ML estimates for real and hypothetical materials (not simulated directly)

We ran ML-r²SCAN on SiTi₂NiIr₂Al₃ in No. 38 and found that its average speed of sound is 3.89 km s⁻¹.

When KWSbO₅ in No. 14 is calculated with ML-r²SCAN, the pressure coefficient of the band gap dE_g/dP is -43 meV/GPa.

When ZrCoIn₂ in No. 63 is calculated with ML-r²SCAN, the Poisson's ratio is 0.304.

We ran ML-r²SCAN on Mn₄Co₃Al in No. 139 and found that its unscreened intraband plasma energy is 2.85 eV.

We ran ML-r²SCAN on Ti₄CoSb in No. 123 and found that its B/G is 2.19.

We ran ML-r²SCAN on Gd₄Cu₃MoO₁₂ in No. 11 and found that its estimated smallest valence-to-conduction band separation at the same k-point is 1.02 eV.

We ran ML-r²SCAN+rVV10 with HSE06 band edges on F at the O position in C₁₉H₂₀O in No. 36 (remark: further charges may be stable) and found that its (+/0) thermodynamic transition level below the conduction band edge is 3.54 eV.

We ran ML-r²SCAN on BiNb₃(AsO₄)₆ in No. 146 and found that its maximum thickness-shear electromechanical coupling coefficient k² is 1.6 %.

When Al2Cr3Co5P5Se25 in C2/c is calculated with ML-r²SCAN+U, the highest Γ-point LO phonon wavenumber is 471 cm^-1.

We ran ML-HSE06 on Li at the Hg position in HgCdTeSe in No. 160 (remark: further charges may be stable) and found that its (0/−) thermodynamic transition level below the conduction band edge is 0.36 eV.

We ran ML-HSE06 + SOC on the junction between AlGaAs (43.75% Al) and Ge grown on Al₀.₅Ga₀.₅P(001) and found that its estimated band gap of Ge is 0.618 eV.

When Mg₂Rh₃Si in No. 164 is calculated with ML-r²SCAN, the speed of longitudinal sound waves is 6.20 km s⁻¹.

When Y3ZnIr4 in Immm is calculated with ML-r²SCAN, the speed of longitudinal sound waves is 4.24 km s⁻¹.

When Cd₃(BO₃)P in No. 194 is calculated with ML-r²SCAN, the estimated smallest valence-to-conduction band separation at the same k-point is 1.34 eV.

When Ca2PtSnO6 in P21/c is calculated with ML-r²SCAN shifted to the HSE06 gap, the ideal solar cell efficiency for a 0.5 μm thick absorber with direct absorption only is 4.2 %.

When Ag2InAlTe4 in P321 is calculated with ML-r²SCAN+rVV10, the zero-point energy (ZPE) is 22.6 meV atom⁻¹.

When V₄PdPt₂Au₂₁ in No. 8 is calculated with ML-r²SCAN, the atomization energy per atom is 3.91 eV atom⁻¹.

When RbPbLaCl₆ in No. 163 is calculated with ML-r²SCAN+rVV10 shifted to the HSE06 gap, the ordinary-ray index of refraction at a wavelength of 589 nm is 1.76.

We ran ML-r²SCAN+U+rVV10 shifted to the HSE06 gap on CsNa₂CrBr₆ in No. 148 and found that its energy at which direct absorption first reaches 10 per micrometre is 3.81 eV.

When K₂SiSb(100) surface in No. 63 (from the bulk band edges) is calculated with ML-HSE06, the EA is 1.18 eV.

When Mg₅PdPt₄ in No. 123 is calculated with ML-r²SCAN, the −ε_1/ε_2 at 633 nm is 0.69.

When ScMnSi₂ in No. 123 is calculated with ML-r²SCAN, the elastic constant C13 is 53 GPa.

When LaCu₃ in No. 63 is calculated with ML-r²SCAN, the density of states at the Fermi level is 0.532 per eV per atom.

When La₆Al₃Fe₉Co₃Pt₄ in No. 8 is calculated with ML-r²SCAN, the maximum plasma frequency is 2.33 eV.

When Co₇NiGe₁₆ in No. 225 is calculated with ML-r²SCAN, the vibrational free energy F_vib at T = 1000 K is -368 meV atom⁻¹.

When NaLi₃GeO₄ in No. 87 is calculated with ML-r²SCAN shifted to the HSE06 gap, the 589 nm refractive index is 1.64.

We ran ML-r²SCAN on Sr₂Ir₄CuMg₃ in No. 115 and found that its interband contribution to ε_2 at 5 eV is 4.59.

When SnMgPdF6 in C2/c is calculated with ML-r²SCAN, the elastic constant C33 is 68 GPa.

When LuOs2Si2 in I4/mmm is calculated with ML-r²SCAN, the N(E_F) with SOC is 0.550 per eV per atom.

We ran ML-r²SCAN on Y₂Rh₄SnSi₃ in No. 115 and found that its minimum plasma frequency is 2.84 eV.

We ran ML-r²SCAN on Zr2Mn2Hg in Cmmm and found that its volume per atom is 19.3 A^3/atom.

We ran ML-r²SCAN on Sr₂Ga₅Zn₁₂ in No. 166 and found that its interband contribution to ε_2 at 0.75 eV is 97.